* monoclinic Na5O2 (C2/c): ML-r2SCAN+rVV10 plasma energy 2.26 eV
* tetragonal Ir3Ni45V8Hf4 (P4/mmm): ML-r2SCAN plasma energy 2.07 eV
* tetragonal InZr3Ba2Ge4 (P-4m2): ML-r2SCAN plasma energy 2.57 eV
* Ca2IrAgSb (P4/mmm): ML-r2SCAN plasma energy 4.44 eV
* Ba4Pt3Cu (Pm): ML-r2SCAN plasma energy 2.55 eV
* tetragonal Al7RhLa2 (P-4m2): ML-r2SCAN plasma energy 2.90 eV
* orthorhombic Pd5IrV2 (Amm2): ML-r2SCAN plasma energy 2.98 eV
* Mg3RhMn (Pmmn): ML-r2SCAN plasma energy 3.83 eV
* Ca3Ge (Pm-3m): ML-r2SCAN, from the Fermi surface direction-averaged plasma frequency 0.95 eV
* Pt3Sn2Ge2 (C2/m): ML-r2SCAN plasma energy 5.16 eV
* orthorhombic Ga2Au3Y (Imma): ML-r2SCAN plasma energy 4.71 eV
* cubic CuRhDy2 (Fm-3m): ML-r2SCAN plasma energy 5.54 eV
* monoclinic Ti2Y2SmP3Se3 (C2/m): ML-r2SCAN, from the Fermi surface direction-averaged plasma frequency 2.52 eV
* trigonal Co4GaVNb2Ho (P321): ML-r2SCAN plasma energy 1.94 eV
* rhombohedral IrCo2In4U2Mg4 (R3m): ML-r2SCAN plasma energy 1.89 eV
* hexagonal CdHgMn2 (P-62m): ML-r2SCAN plasma energy 3.94 eV
* ThFeCo3B (P6/mmm): ML-r2SCAN plasma energy 2.66 eV
* tetragonal SnGaRhNiLa (P4/nmm): ML-r2SCAN plasma energy 3.81 eV
* Ca9Al2Bi5 (P2): ML-r2SCAN plasma energy 1.05 eV
* rhombohedral RhCuGa2Mn2 (R-3): ML-r2SCAN plasma energy 3.81 eV
* Sc6ZrN7 (Cmmm): ML-r2SCAN plasma energy 3.90 eV
* hexagonal Sn3AuCa3Ge2 (P-62m): ML-r2SCAN plasma energy 4.44 eV
* tetragonal Ga2Hf5 (I4/mmm): ML-r2SCAN plasma energy 3.51 eV
* tetragonal AlFe14Cr (P4/mmm): ML-r2SCAN, from the Fermi surface direction-averaged plasma frequency 3.82 eV
* hexagonal Pt2MgSr (P6_3/mmc): ML-r2SCAN plasma energy 4.55 eV
* monoclinic AuPd3InY4 (Cc): ML-r2SCAN plasma energy 2.80 eV
* tetragonal Ga2ZnBa3 (P4/mmm): ML-r2SCAN plasma energy 4.11 eV
* tetragonal RhWNb2 (P4/mmm): ML-r2SCAN plasma energy 5.40 eV
* rhombohedral Ni3Cu14Tl2Nb3Mn3 (R3m): ML-r2SCAN plasma energy 2.24 eV
* orthorhombic ScY3Si3 (Pnma): ML-r2SCAN plasma energy 1.47 eV
* monoclinic Y4As2PTe (P2/m): ML-r2SCAN+rVV10 plasma energy 3.68 eV
* orthorhombic CuNiY2 (Pmn2_1): ML-r2SCAN plasma energy 3.40 eV